| Compound | Symmetry | Method | Optical birefringence |
|---|---|---|---|
| NbAg3Te4 | P-43m | ML-r2SCAN and r2SCAN+rVV10 | 0.000 |
| La2Ba2O5 | P2_1/c | ML-HSE | 0.040 |
| HfCuK2Se4 | I-42m | ML-r2SCANh, of the electrons alone, at long wavelengths | 0.674 |
| Al2KPSe2 | P-4m2 | ML-HSEsol, of the electrons alone, at long wavelengths | 0.177 |
| MoSc6O12 | R-3 | ML-HSE | 0.047 |
| PtAgRbF6 | C2/c | ML-HSE | 0.071 |
| CoRuO3 | P6_3/mmc | ML-r2SCAN, of the electrons alone, at long wavelengths | 0.364 |
| Al2MgSe3Te | P1 | ML-r²SCAN | 0.042 |
| BiLi3O3 | C2/m | ML-HSE | 0.149 |
| CoAu2GeO4 | P2/m | ML-HSE | 0.426 |
| RbMgF3 | Pm-3m | ML-r²SCAN | 0.000 |
| Na2O | I41/amd | ML-r2SCAN, of the electrons alone, at long wavelengths | 0.012 |
| NbSr3Sb3O | Pnma | ML-r2SCAN and r2SCAN+rVV10 | 0.611 |
| Se10H6BaP4O4 | I4_1/amd | ML-HSE | 0.065 |
| Nb2SnO7 | Pnma | ML-HSE | 0.112 |
| C2Br2F4 | P2_1/c | ML-HSE | 0.125 |
| AlPt2Au3O10 | P-43m | ML-PBEsol+U | 0.067 |
| AgK2F3 | P6_3mc | ML-r2SCAN, of the electrons alone, at long wavelengths | 0.024 |
| Hg2SrS4 | P-1 | ML-HSE | 0.398 |
| PdZnF4 | I4/mcm | ML-r²SCAN | 0.087 |
| barium yttrium tantalate (Ba2YTaO6) | P-1 | ML-r²SCAN | 0.009 |
| Ga2CO | R-3m | ML-HSE | 0.172 |
| AsMnO3 | P1 | ML-HSE | 0.124 |
| ZrLi8O6 | P6_3cm | ML-HSE06, on the structure from r2SCAN+U, of the electrons alone, at long wavelengths | 0.015 |
| NiGeF4 | Pmn2_1 | ML-HSE | 0.041 |
| anhydrous zinc sulfate (ZnSO4) | C2/m | ML-r²SCAN | 0.032 |
| TaLi11CsSb3S16 | P2_1 | ML-HSE | 0.030 |
| Ca2Ge5N8 | Pmn2_1 | ML-HSE | 0.041 |
| WCrYO6 | P-31c | ML-r2SCAN+U and HSE06 | 0.209 |
| TaK3GeSe7 | P-6 | ML-r2SCAN and r2SCAN+rVV10 | 0.472 |
| AcFe7Be4O16 | Pm | ML-HSE06, on the structure from r2SCAN+U, of the electrons alone, at long wavelengths | 0.071 |
| NaCoTaO4 | Pc | ML-r2SCAN+U and HSE06 | 0.052 |